* AuNO3 in Imm2, (011) surface: ML-RPBE RPBE ΔE_ads(*H) -0.15 eV
* Pd3S2 in R32, (10-11) surface: an ML model of the study of adsorption in HSE06+D4 (starting from r²SCAN's structures) ΔE_ads of O (HSE06-D4) 2.07 eV
* double perovskite OsNd2LiO6, (012) facet: an ML model of the study of adsorption in HSE06+D4 (starting from r²SCAN's structures) ΔE_ads of F (HSE06-D4) -0.94 eV
* Hf2Pd3 in R-3m, (0001) surface: ML-DFT-r2SCAN E_ads(S) from r2SCAN -1.96 eV
* Ag2O (silver oxide) in Pn-3m, No. 224, (111) facet: an ML model of the study of adsorption in HSE06 (starting from r²SCAN's structures) adsorption energy E_ads of H2O calculated with the HSE06 hybrid functional -0.71 eV
* Sc2Si2O7 in C2/c, No. 15, (001) facet: an ML model of the study of adsorption in HSE06 (starting from r²SCAN's structures) adsorption energy E_ads of NH3 calculated with the HSE06 hybrid functional -1.34 eV
* Mg2OsAg intermetallic in P4/mmm, No. 123, (001) facet: ML-DFT-r2SCAN E_ads(O) from r2SCAN -1.23 eV
* Fe7Zn6Ge2 (iron zinc germanide) in Fd-3m, No. 227, (110) facet: an ML model of the study of adsorption in HSE06+D4 (starting from r²SCAN's structures) adsorption energy E_ads of HCOO calculated using HSE06 with the D4 dispersion correction -2.37 eV
* Au18Ni2Zn7Ti2Nd2 in C2/m, No. 12, (001) facet: ML-RPBE RPBE ΔE_ads(*H) 0.10 eV
* CoLiAs in Pnma, (210) surface: ML-DFT-r2SCAN E_ads(N) from r2SCAN 0.50 eV
* Ti3Ca2Ge4O16 in P-1, No. 2, (001) facet: an ML model of the study of adsorption in HSE06+D4 (starting from r²SCAN's structures) ΔE_ads of F (HSE06-D4) 1.59 eV
* La3ScPd2Pt2 in C222, (001) surface: ML-RPBE RPBE ΔE_ads(*H) -0.47 eV
* Li3Pt2 in P4/mmm, (001) surface: an ML model of the study of adsorption in HSE06+D4 (starting from r²SCAN's structures) adsorption energy E_ads of NH3 calculated using HSE06 with the D4 dispersion correction -0.85 eV
* ScTi4Fe3P4 (scandium titanium iron phosphide) in P2_1/c, No. 14, (100) facet: ML-DFT-r2SCAN ΔE_H2O* (r2SCAN) -1.27 eV
* Pt2Ge3 in Pnma, (410) surface: an ML model of the study of adsorption in HSE06+D4 (starting from r²SCAN+rVV10's structures) ΔE_ads of H (HSE06-D4) -0.35 eV
* Nd2PdPb intermetallic in I4/mcm, No. 140, (100) facet: ML-RPBE RPBE ΔE_ads(*N) -1.23 eV
* Zr3Ru in P42/n, (110) surface: ML-RPBE RPBE adsorption energy of OH -2.00 eV
* ZnPd2 intermetallic in I4/mcm, No. 140, (001) facet: ML-DFT-r2SCAN E_ads(F) from r2SCAN -0.05 eV
* Ta4Co5 intermetallic in I4/m, No. 87, (001) facet: ML-RPBE RPBE adsorption energy of OH -1.37 eV
* KAu2Sn2 intermetallic in I4/mmm, No. 139, (001) facet: an ML model of the study of adsorption in HSE06 (starting from r²SCAN+rVV10's structures) HSE06-calculated oxygen adsorption energy ΔE_O 0.85 eV
* LuPdSi (lutetium palladium silicide) in Pnma, No. 62, (101) facet: ML-RPBE RPBE adsorption energy of OH -1.66 eV
* SrLaC4 (strontium lanthanum carbide) in Imma, No. 74, (101) facet: ML-DFT-r2SCAN ΔE_H2O* (r2SCAN) -0.84 eV
* Ru3TlS4 (ruthenium thallium sulfide) in Pm-3m, No. 221, (111) facet: an ML model of the study of adsorption in HSE06+D4 (starting from r²SCAN+rVV10's structures) ΔE_ads of O (HSE06-D4) 0.79 eV
* Y6Ni2Cu intermetallic in P-62m, No. 189, (0001) facet: ML-RPBE RPBE ΔE_ads(*H) -0.92 eV
* SnSeS in P21/c, (100) surface: ML-RPBE RPBE ΔE_ads(*H) 0.96 eV
* InNb4S8 (indium niobium sulfide) in F-43m, No. 216, (110) facet: ML-RPBE RPBE ΔE_ads(*C) 3.25 eV
* Pd7Sn2Ni16Zr6Gd6 in Fm-3m, No. 225, (111) facet: an ML model of the study of adsorption in HSE06+D4 (starting from r²SCAN+rVV10's structures) adsorption energy E_ads of CO calculated using HSE06 with the D4 dispersion correction -2.44 eV
* Zr4Fe4Ge7 (zirconium iron germanide) in I4/mmm, No. 139, (107) facet: ML-RPBE RPBE adsorption energy of OH -1.62 eV
* CrSn5 in I-4, (100) surface: ML-DFT-r2SCAN E_ads(S) from r2SCAN -0.92 eV
* VSe (vanadium selenide) in Pmmn, No. 59, (100) facet: an ML model of the study of adsorption in HSE06+D4 (starting from r²SCAN's structures) ΔE_ads of O (HSE06-D4) -0.05 eV
* Ta10Mo7S2 (tantalum molybdenum sulfide) in I4/mmm, No. 139, (103) facet: ML-RPBE RPBE ΔE_ads(*H) -0.80 eV
* SiGePt6Se10 in P4/mmm, (110) surface: ML-RPBE RPBE ΔE_ads(*H) -0.27 eV